Machine-learning estimates, not calculations

At the ML-estimated r2SCAN+rVV10 level, Pnma HfSi(001) on P6/mmm YCo5(10-10) shows an ideal work of separation of 4.17 J m-2.
According to ML-estimated r2SCAN+rVV10, I41/amd YSi2(001) on Fm-3m Co2MnGa(100) has an ideal work of separation of 4.81 J m-2.
At the ML-estimated r2SCAN+rVV10 level, Os(0001) in contact with SiO₂(110) (rutile structure) (remark: this method failed a lab check: a work of adhesion's change between two substrates) shows an ideal work of separation of 1.05 J m-2.
At the ML-estimated r2SCAN+rVV10 level, Fm-3m ScSb(100) on R-3m CuGaO2(01-12) (remark: this method failed a lab check: work of separation) shows an ideal work of separation of 0.84 J m-2.
At the ML-estimated r2SCAN+rVV10 level, Ca(111) on Sr-ended SrSnO3(010) (orthorhombic perovskite structure) (remark: this method failed a lab check: a work of adhesion's change between two substrates) shows an ideal work of separation of 1.22 J m-2.
At the ML-estimated r2SCAN+rVV10 level, hexagonal InGaO₃(101̄2) covered by trigonal TiTe₂(0001) (remark: this method failed a lab check: work of separation) shows an ideal work of separation of 0.38 J m-2.
At the ML-estimated r2SCAN+rVV10 level, In(101) in contact with KCl(110) (rock salt type) (remark: this method failed a lab check: a work of adhesion's change between two substrates) shows an ideal work of separation of 0.34 J m-2.
According to ML-estimated r2SCAN+rVV10, R3m NiS(11-20) on P4/mmm CuAu(101) has an ideal work of separation of 1.51 J m-2.
According to ML-estimated r2SCAN+rVV10, tetragonal LaCuOSe(102) covered by cubic Cu(100) (remark: this method failed a lab check: work of separation) has an ideal work of separation of 1.25 J m-2.
At the ML-estimated r2SCAN+rVV10 level, orthorhombic TaB(010) covered by trigonal TiSe₂(0001) shows an ideal work of separation of 2.52 J m-2.
According to ML-estimated r2SCAN+rVV10, hexagonal AlN(101̄0) covered by cubic Co₂MnSn(100) (remark: this method failed a lab check: work of separation) has an ideal work of separation of 2.8 J m-2.
At the ML-estimated r2SCAN+rVV10 level, orthorhombic CaTiO₃(001) covered by orthorhombic HfSi₂(010) (remark: this method failed a lab check: work of separation) shows an ideal work of separation of 1.69 J m-2.